Estimated by a model fitted to DFT

alpha-quartz GeO2 [P3121], Si on O's site next to interstitial Cr | surrogate DFT-HSE06 | binding energy of the complex for Si_O^0 + Cr_i^+ -> (Si_O–Cr_i)^+ (> 0 is attractive): 2.37 eV
zinc-blende InP [F-43m], F on P's site next to interstitial Co | ML-predicted DFT-HSE06 (remark: shallow levels aren't counted) | (+/3+) defect level above the top of the valence band: 0.38 eV
o-hafnium(IV) oxide [Pca2_1], calcium dopant on a hafnium site neighboring an iron dopant on a hafnium site (Ca_Hf–Fe_Hf) | estimated DFT-HSE06 (remark: shallow levels aren't counted) | (2−/−) defect level above the top of the valence band: 1.4 eV
GaSb (gallium(III) antimonide), diffusion of interstitial argon, q = 0 | ML-predicted DFT-r2SCAN | migration barrier: 0.98 eV
3C-carborundum, diffusion of the In_C-V_C complex, q = -1 | surrogate DFT-r2SCAN | migration barrier: 5.67 eV
LiTaO3 [R3c], Zr migration by the interstitial mechanism, rhombohedral, charge +2 | estimated DFT-HSE06 | migration barrier: 2.02 eV
monoclinic zirconium(IV) oxide, hafnium dopant on a zirconium site neighboring carbon at an interstitial site (Hf_Zr–C_i) | ML-predicted DFT-HSE06 (remark: shallow levels aren't counted) | (−/0) defect level above the top of the valence band: 3.56 eV
InGaZnO4 (indium gallium zinc oxide) [P2/m], oxygen-on-zinc antisite neighboring a silicon dopant on a zinc site (O_Zn–Si_Zn), ordered alloy | ML-DFT-HSE06 (remark: shallow levels aren't counted) | (0/+) defect level above the top of the valence band: 2.21 eV
β-trisilicon tetranitride, cadmium dopant on a silicon site neighboring sodium at an interstitial site (Cd_Si–Na_i) | ML-predicted DFT-HSE06 (remark: shallow levels aren't counted) | (3−/−) defect level above the top of the valence band: 5.72 eV
θ-aluminum(III) oxide, diffusion of the Re_Al-V_Al complex, q = -4 | ML-DFT-r2SCAN | migration barrier: 2.68 eV
GaN (gallium mononitride), carbon dopant on a gallium site neighboring a gallium interstitial (C_Ga–Ga_i) | ML-estimated DFT-HSE06 (remark: shallow levels aren't counted) | (+/2+) defect level above the top of the valence band: 2.48 eV
diamond-cubic Ge [Fd-3m], interstitial Cr next to interstitial Cu | ML-estimated DFT-HSE06 | binding energy of the complex for Cr_i^0 + Cu_i^+ -> (Cr_i–Cu_i)^+ (> 0 is attractive): 0.49 eV
zircon-type hafnium(IV) silicate, scandium dopant on a silicon site neighboring a silicon-on-hafnium antisite (Sc_Si–Si_Hf) | estimated DFT-HSE06 | binding energy of the complex for Sc_Si^- + Si_Hf^0 -> (Sc_Si–Si_Hf)^- (> 0 is attractive): 0.83 eV
beta-gallium sesquioxide, lithium dopant on a gallium site neighboring a manganese dopant on a gallium site (Li_Ga–Mn_Ga) | surrogate DFT-HSE06 | binding energy of the complex for neutral defects (> 0 is attractive): 1.41 eV
ordered Hf0.5Zr0.5O2 [Pc], phosphorus dopant on a hafnium site neighboring a phosphorus dopant on a hafnium site (P_Hf–P_Hf), ordered alloy | ML-predicted DFT-HSE06 | binding energy of the complex for EF = Ev + Eg/2 (> 0 is attractive): 0.8 eV
anatase (titanium(IV) oxide), zinc dopant on a titanium site neighboring fluorine at an interstitial site (Zn_Ti–F_i) | ML-estimated DFT-HSE06 | binding energy of the complex for Zn_Ti^0 + F_i^+ -> (Zn_Ti–F_i)^+ (> 0 is attractive): 0.77 eV
2H-moly disulfide [P6_3/mmc], niobium dopant on a molybdenum site neighboring a zinc dopant on a molybdenum site (Nb_Mo–Zn_Mo) | ML-DFT-HSE06 (remark: shallow levels aren't counted) | (2−/−) defect level above the top of the valence band: 0.72 eV
ZnTe (zinc telluride), zirconium dopant on a zinc site neighboring chlorine at an interstitial site (Zr_Zn–Cl_i) | estimated DFT-HSE06 | binding energy of the complex for neutral defects (> 0 is attractive): 1.45 eV
fluorite-type calcium difluoride, diffusion of the Sr_Ca-V_Ca complex, q = -2 | ML-predicted DFT-HSE06 | migration barrier: 2.29 eV
rhombohedral perovskite lanthanum aluminium oxide, rhenium dopant on an aluminum site neighboring sodium at an interstitial site (Re_Al–Na_i) | estimated DFT-HSE06 | binding energy of the complex for neutral defects (> 0 is attractive): 1.06 eV
C [Fd-3m], P on C's site next to interstitial Cr | ML-estimated DFT-HSE06 (remark: shallow levels aren't counted) | (0/+) defect level above the top of the valence band: 3.26 eV
alpha-quartz SiO2 [P3221], Lu on Si's site next to interstitial O | ML-predicted DFT-HSE06 | binding energy of the complex for Lu_Si^0 + O_i^0 -> (Lu_Si–O_i)^0 (> 0 is attractive): 1.71 eV
ZnO (zinc monoxide), diffusion of interstitial molybdenum, q = +1 | ML-estimated DFT-HSE06 | migration barrier: 0.93 eV
rutile tin(IV) oxide, diffusion of interstitial titanium, q = +2 | ML-DFT-r2SCAN | migration barrier: 1.08 eV